{"formula": "Mg5Cu6Zn", "sg": "Immm", "xc": "ML-r2SCAN meta-GGA", "plasma frequency [eV]": 7.78}
{"formula": "Ti5AlSn2", "sg": "I4/mcm", "xc": "ML-r2SCAN meta-GGA", "plasma frequency [eV]": 2.13}